amorphous Si54Zn35W11 oxide; ML-r2SCAN (remark: a learned potential made the glass); static dielectric constant: 6.6
melt-quenched amorphous B₀.₅₈Si₀.₄₂O₁.₂N₀.₃₄; ML-r2SCAN (remark: a learned potential made the glass); static dielectric constant: 4.1